Estimated by a model fitted to DFT

surrogate r²SCAN+rVV10 predicts that tetragonal Mo₃B₂(201) on top of hexagonal Lu(0001) has an interface separation energy of 3.85 J/m2. surrogate r²SCAN+rVV10 gives cubic Au(110) on top of hexagonal Sr(101̄1) an interface separation energy of 2.82 J/m2. surrogate r²SCAN+rVV10 predicts that hexagonal NiAs(101̄1) on top of orthorhombic GeSe(100) (remark: this method failed a lab check: work of separation) has an interface separation energy of 1.12 J/m2. surrogate r²SCAN+rVV10 gives Pnma HfSi(110) on C2/m Zn2V2O7(021) (remark: this method failed a lab check: work of separation) an interface separation energy of 1.79 J/m2. surrogate r²SCAN+rVV10 gives monoclinic Pt₃Si(110) on top of rhombohedral LaAlO₃(0001) (remark: this method failed a lab check: work of separation) an interface separation energy of 1.46 J/m2. surrogate r²SCAN+rVV10 gives Pm-3m YAg(100) on R-3 CrGeTe3(0001) (remark: this method failed a lab check: work of separation) an interface separation energy of 1.93 J/m2. surrogate r²SCAN+rVV10 gives cubic Cu(111) on top of cubic SrF₂(111) (remark: this method failed a lab check: work of separation) an interface separation energy of 0.44 J/m2. surrogate r²SCAN+rVV10 predicts that the La(111)–WSi₂(101) interface (remark: this method has passed no lab check, and failed one on pairs that react) has a work of interfacial separation per unit area of 3.15 J/m2. surrogate r²SCAN+rVV10 gives tetragonal Sn(101) on top of rhombohedral SrUO₄(011̄2) (remark: this method failed a lab check: work of separation) an interface separation energy of 0.9 J/m2. surrogate r²SCAN+rVV10 predicts that tetragonal Ti₂N(210) on top of cubic Ag(100) has an interface separation energy of 2.83 J/m2. surrogate r²SCAN+rVV10 predicts that cubic Mo₃Si(100) on top of cubic LiTl(100) has an interface separation energy of 2.42 J/m2. surrogate r²SCAN+rVV10 predicts that Pm-3m LaZn(100) on Pna21 MgGeN2(010) (remark: this method failed a lab check: work of separation) has an interface separation energy of 2.82 J/m2.